# Predictions of a model fitted to DFT for materials that may not exist

Formula  Symmetry  Case  Method  Ionization energy [eV]
BaCd2Cl6  P-31m  (0001)-oriented surface, from the bulk band edges  ML-HSE06  8.3
GeLaTe3  P21/c  (011)-oriented surface, from the bulk band edges  ML-r2SCAN+rVV10  5.0
SrBaSn  Pnma  (012) surface, from the bulk band edges  ML-r2SCAN  2.6
NiYGaF6  P312  (11-22) surface, from the bulk band edges  ML-r2SCAN+U  6.6
B3CuSb2Se2  P-4m2  (114)-oriented surface, from the bulk band edges  ML-r2SCAN  4.6
Cl2F4Sr3  I4/mmm  (001)-oriented surface, from the bulk band edges  ML-HSE06  8.8
Cu2O2Sr  I41/amd  (001)-oriented surface, from the bulk band edges  ML-r2SCAN  3.6
Na2SrGeS4  Fmm2  (112) surface, from the bulk band edges  ML-HSE06  6.0
Ca2MoO5  C2  (20-1)-oriented surface, from the bulk band edges  ML-HSE06  6.4
Cl4MnTl2  I4/mmm  (110)-oriented surface, from the bulk band edges  ML-r2SCAN+U+rVV10  6.6
Sr3(BO3)2  R-3c  (0001) surface, from the bulk band edges  ML-HSE06  5.8
Al2Be15O21Pb3  P-31m  (0001)-oriented surface, from the bulk band edges  ML-r2SCAN  5.0
LiPtScSi  F-43m  (110)-oriented surface, from the bulk band edges  ML-HSE06  3.3
Ca2Cl6KNa  R3  (01-12)-oriented surface, from the bulk band edges  ML-r2SCAN+rVV10  7.5
AlCd2NaTe4  I-42m  (001)-oriented surface, from the bulk band edges  ML-r2SCAN+rVV10  5.4
F8HgY2  C2/m  (11-1)-oriented surface, from the bulk band edges  ML-r2SCAN+U  8.6
HKS  I4/m  (310)-oriented surface, from the bulk band edges  ML-HSE06  5.3
K2PO4  P21/c  (102) surface, from the bulk band edges  ML-r2SCAN  5.3
BaCr2O6V  C2/m  (010)-oriented surface, from the bulk band edges  ML-r2SCAN+U  4.6
GeS2  I41/acd  (100)-oriented surface, from the bulk band edges  ML-HSE06  7.1
AuLaO2  P21/m  (11-2)-oriented surface, from the bulk band edges  ML-HSE06  5.4
Ag3Se2Te2V  Cmm2  (010)-oriented surface, from the bulk band edges  ML-HSE06  5.0
Ca2Ti3O8  C2/m  (11-1) surface, from the bulk band edges  ML-HSE06  7.6
BaLiScTe3  P21/m  (001) surface, from the bulk band edges  ML-HSE06  4.7
F12P2Pd  P-1  (100)-oriented surface, from the bulk band edges  ML-r2SCAN+rVV10  9.7
B4CaO7  Cmcm  (111)-oriented surface, from the bulk band edges  ML-r2SCAN  7.0
NiFeO(AsO4)  Pnma  (100) surface, from the bulk band edges  ML-HSE06  9.1
As3Ge4Mg2Na2P3  P212121  (012)-oriented surface, from the bulk band edges  ML-r2SCAN  4.8
Ga2MnO4  I-42m  (101)-oriented surface, from the bulk band edges  ML-r2SCAN+rVV10  5.8
La2O2S  P-3m1  (0001)-oriented surface, from the bulk band edges  ML-HSE06  5.7
F6K2Tc  P-3m1  (10-14)-oriented surface, from the bulk band edges  ML-r2SCAN  7.1
C9H10ClN3O  P-1  (121) surface, from the bulk band edges  ML-r2SCAN+rVV10  5.8